formula	space group	functional	remark	predicted E_gap [eV]
KAgCS3	Ibca, orthorhombic	ML-HSE	-	2.76
Ca2MgTe2O	Cc	ML-GW (G0W0 from HSE06)	-	4.01
LiInAgBiSe2S2	P21/c	ML-HSE	-	1.69
TaMo2O8	Cm	ML-HSE	-	1.70
BaTmFeO4	Pnma, orthorhombic	ML-HSE	4f levels left out	3.50
Ba3PrInO6	R-3c, rhombohedral	ML-HSE	4f levels left out	4.49
K6SrCo2Cu4Sn9	P2/c	ML-HSE	-	0.38
Pu2Ag2BNF18	Cmcm, orthorhombic	ML-G0W0 with spin-orbit coupling	-	3.76
CsHg2Br4	P1, triclinic	ML-HSE	-	2.96
Ba4SnF10	I4/m, tetragonal	ML-HSE	-	6.00
Y2PtAl6	P-3m1, trigonal	ML-HSE	-	0.00
Mg4B2Te7	P21, monoclinic	ML-HSE	-	2.43
Cd2AuAlS4	Fmm2, orthorhombic	ML-HSE	-	2.35
K2LiZnF6	Fm-3m	ML-HSE	-	0.00
C2H6NaO3PSe	P-1	ML-HSE	-	4.86
Ag2MgSnS4	I-42m, tetragonal	ML-HSE	-	1.75
RbK3Na2As2	P3m1, trigonal	ML-HSE	-	0.74
Sb3SBr7	P3m1, trigonal	ML-HSE	-	2.52
Cd2O(OH)2	P-3m1, trigonal	ML-HSE	-	2.26
ScCoAgRh	P4/mmm	ML-HSE	-	0.00
Ba3Mg6Ti2SnGe7	Amm2, orthorhombic	ML-HSE	-	0.00
La3RhNTe	P21/m, monoclinic	ML-HSE	-	0.00
ordered ZnAs0.5P0.5	P-43m, cubic	ML-HSE	-	0.38
MgMnAl4Si3S15	C2, monoclinic	ML-HSE	-	1.02